compound; symmetry; functional; lowest principal unscreened plasma frequency [eV]
La₂Au₃Al; Fmmm, #69; ML-DFT (r2SCAN); 3.41
GdZnTl; P63/mmc; ML-DFT (r2SCAN); 3.24
Mg₃Sn₃Ir₂Pd₂; Imm2, #44; ML-DFT (r2SCAN); 3.56
SiC₂; I4/mmm, #139; ML-DFT (r2SCAN); 1.93
Ca₃IrPd₃Sn₂; P6̄2m, #189; ML-DFT (r2SCAN); 3.02
Pt₃Tl₂Se₂; R3̄m, #166; ML-DFT (r2SCAN); 2.61
CaPdPb; P6̄2m, #189; ML-DFT (r2SCAN); 3.31
Sc2SiZn3; P63/mmc; ML-DFT (r2SCAN); 3.18
YPt2Ag; P21/m; ML-DFT (r2SCAN); 3.69
Sr₃Ni₆Sb₄P₂; Immm, #71; ML-DFT (r2SCAN); 2.48
CuZr6Sn6; P6/mmm; ML-DFT (r2SCAN); 2.21
Ba₂Fe₂Si₃SnGe₃; Fmmm, #69; ML-DFT (r2SCAN); 1.74